These calculated values have been blurred a little, so none is exact.

Based on approximate r2SCAN (VASP, on a learned potential's structure, mesh ang: 32), the grain boundary segregation energy per defect for a Σ13(320) grain boundary in Rh with S at interstitial site 1, Si at the roomy substitutional site and S at the tight substitutional site is estimated at -0.91 eV.
For the grain boundary segregation energy per defect of the Σ = 11 (113) boundary in rhodium with silicon segregated to the large-volume substitutional site, approximate LDA (VASP, on a learned potential's structure, mesh ang: 32) yields -0.58 eV.
Estimated grain boundary segregation energy per defect for a Σ11(332) grain boundary in Rh with C in hole 1, in a 2-fold cell (approximate r2SCAN (Ansatz, on a learned potential's structure, mesh ang: 32)): -0.22 eV.
Based on approximate r2SCAN (Ansatz, on a learned potential's structure, coarse mesh, cutoff ev: 700), the grain boundary segregation energy per defect for the Cu Σ13(510) GB with interstitial C (site 1), substitutional O (expanded site) and one Cu vacancy (compressed site) is estimated at about -0.9 eV.
Checked the approximate r2SCAN (Ansatz, relaxing) grain boundary segregation energy per defect for a Σ9(221) grain boundary in Cu with C in hole 1 and S for its roomy atom and its tight atom taken out and got about -0.6 eV.
For the grain boundary segregation energy per defect of a Σ27(115) Cu GB with S_Cu at the large-volume site, approximate r2SCAN (Ansatz, on a learned potential's structure, mesh ang: 45) yields about -0.62 eV.
Evaluating the grain boundary segregation energy per defect for the O-substituted (10-11) grain boundary of Ru (small-volume site) with approximate HSE06 (VASP, on a learned potential's structure, coarse mesh) gives -1.24 eV.
At the approximate r2SCAN (Ansatz, on a learned potential's structure, mesh ang: 32) level, the grain boundary segregation energy per defect for a (10-11) boundary between ruthenium grains with interstitial oxygen impurities in cavities 1 and 2 is about -2.0 eV.
The short answer is that the approximate r2SCAN (Ansatz, on a learned potential's structure, mesh ang: 24, spin orbit: True) grain boundary segregation energy per defect for the iridium Σ19(331) boundary with O incorporated interstitially at position no. 1 is about -1.67 eV.
Based on approximate r2SCAN meta-GGA, the grain boundary segregation energy per defect for a Σ11(113) grain boundary in copper, modeled in a 4-fold cell with carbon both occupying interstice 2 and replacing the host atom at the large-volume site is estimated at -0.6 eV.
With approximate r2SCAN meta-GGA, the grain boundary segregation energy per defect for a Σ11(113) GB in Co with substitutional S at the compressed site is -0.70 eV.
Note on a Σ11(113) GB in Rh with substitutional B at the compressed site: grain boundary segregation energy per defect with approximate r2SCAN (Ansatz, on a learned potential's structure, mesh ang: 32) is -0.41 eV.
